Estimates, from a fitted model

# ML-estimated total thermal conductivity [W/(m K)]; ML-estimated linear thermal expansion coefficient [10⁻⁶/K]; ML-estimated formation energy [eV/atom]
Gd0.98Sc0.02VO4 | 8 4.8 -3.2
BeAg2I2Cl2 | 0.30 22.4 -0.8
Cd2Sn | 38 21.5 -0.01
MgGeS2 | 2.5 14.6 -1.0
LiHoO2 (Pna21) | 4.9 11.4 -3.3
RbClO2 | 1.4 38.7 -0.8
RbB2TaO6 | 3.0 11.7 -2.8
KScMo2S8 | 2.0 20.6 -1.0
Li3CeAs2 | 2.8 18.5 -1.1
IF3 | 1.1 35.3 -1.3
Ce2Be3Ni2Sn3Sb10 | 9 14.4 -0.43
Y2MnCu3O8 | 2.5 9.4 -2.2
ZrMgO3 | 7.3 8.3 -3.5
Sr0.35Pb0.65HfO3 (Pm-3m) | 2.1 6.7 -3.1
Ba4Hf3S10 (Fmmm) | 0.9 11.9 -2.1
CuBiSeCl2 | 0.8 17.0 -0.69
Yb3Pr5O12 | 2.9 9.0 -3.7
Zn2Sb2Se2O11 | 2.4 14.1 -1.4
Nd3MnIn5 | 8 15.4 -0.52
Zr1.12Co0.294Ni0.686Sb0.9 | 10 10.1 -0.78
NaLaV2O7 | 1.8 10.5 -2.8
PdBiSCl2 | 0.9 16.7 -0.69
SrH4SO6 | 1.0 22.9 -1.7
K3HS2 | 2.0 29.8 -1.1